amorphous Al2O3-HfO2-Ta2O5 (molar ratio 34.1:55.1:10.9) was studied in ML-r2SCAN+rVV10 (remark: a learned potential made the glass), where its formation energy per atom (E_form) equals -3.39 eV atom⁻¹.
ScZn on top of Ge(100) was studied in ML-r2SCAN with HSE06 band edges (remark: this method failed a lab check), where its electron Schottky barrier equals 0.28 eV.
Within ML-r2SCAN+rVV10, amorphous TeO2-Bi2O3-SiO2-GeO2 (molar ratio 71:9.3:14.2:5.5) (remark: a learned potential made the glass) is found to have a Young modulus of 46.4 GPa.
Within ML-r2SCAN with HSE06 band edges, Ba on Lu's site in Lu2Ti4O11 in C2/c (in the growth that favours it most) (remark: further charges may be stable) is found to have a formation energy with the Fermi level at midgap of 2.25 eV.
Within ML-r2SCAN, Bi1 Mg1 Rh2 in C2/m is found to have a predicted electronic band gap of 0.00 eV.
Within ML-HSE06, Tb2O2S in P-3m1 is found to have an electronic dielectric constant of 4.56.
ZrRh3 on Si(001), with segregated Sn was studied in ML-r2SCAN, where its interfacial energy γ equals -0.75 J m-2.
the Al0.875Ga0.125As0.4375P0.5625/In0.75Al0.25As0.25P0.75 interface (substrate: AlAs(001)) was studied in ML-HSE06 + spin-orbit coupling (remark: this method failed a lab check), where its conduction band offset ΔEc (positive if lower in Al0.875Ga0.125As0.4375P0.5625) equals 0.13 eV.
Within ML-r2SCAN, B6 Sc2 Zn1 in Cmmm is found to have a plasma energy ħω_p of 4.03 eV.
Within ML-HSE06 + spin-orbit coupling, the In0.1875Al0.8125As0.1875P0.8125/Al0.5Ga0.5As0.6875Sb0.3125 interface (substrate: GaAs(001)) (remark: this method failed a lab check) is found to have a conduction band offset ΔEc (positive if lower in In0.1875Al0.8125As0.1875P0.8125) of 0.40 eV.
Within ML-r2SCAN with HSE06 band edges, a nitrogen-on-oxygen substitution (N_O) in Mg1 O3 Si1 in C2/c (remark: further charges may be stable) is found to have a trap level Et − Ev (0/+1) of 1.04 eV.
TiRh3In2 in Cmmm was studied in ML-r2SCAN, where its plasma energy ħω_p equals 3.26 eV.